# Surrogate-model predictions for materials that may not exist (not calculations)

1. tetragonal GeTe$_{4}$O$_{4}$F$_{20}$ (space group #82): ML-HSE06 estimated band gap 5.93 eV
2. monoclinic MgAs$_{4}$ (space group #14): ML-HSE06 estimated band gap 0.73 eV
3. CsLi3Lu2O5 (space group Cmcm): ML-HSE06 estimated band gap 5.42 eV
4. Sr2Nd2B4O11 (space group P-1): ML-DD-r2SCANH with spin-orbit coupling (remark: 4f levels left out) estimated band gap 8.19 eV
5. tetragonal Cs$_{7}$Rb$_{4}$Cd$_{5}$H$_{21}$ (space group #140): ML-HSE06 estimated band gap 3.79 eV
6. rhombohedral Rb$_{2}$Rh$_{3}$HfTe$_{6}$ (space group #166): ML-HSE06 estimated band gap 0.12 eV
7. CsYS2 (space group P21/c): ML-HSE06 estimated band gap 3.46 eV
8. orthorhombic Rh$_{3}$(TaO$_{4}$)(PO$_{4}$)$_{2}$ (space group #38): ML-HSE06 estimated band gap 2.30 eV
9. SrAg6Sn2 (space group P4/mmm): ML-HSE06 estimated band gap 0.00 eV
10. orthorhombic SnVO$_{2}$ (space group #58): ML-HSE06 estimated band gap 0.00 eV
11. monoclinic C$_{10}$H$_{12}$CuN$_{4}$O$_{4}$ (space group #14): ML-HSE06 estimated band gap 3.87 eV
12. LiAl(SO4)2 (space group C2/m): ML-HSE06 estimated band gap 7.95 eV
13. monoclinic Rb$_{2}$Ag$_{2}$PuSe$_{4}$ (space group #12): ML-HSE06 estimated band gap 0.73 eV
14. H5C3SO2F5 (space group P21/c): ML-HSE06 estimated band gap 7.23 eV
15. Ca4Cu3SnO9 (space group Pm-3n): ML-HSE06 estimated band gap 2.72 eV
16. orthorhombic KVO$_{2}$(HPO$_{4}$) (space group #61): ML-HSE06 estimated band gap 3.92 eV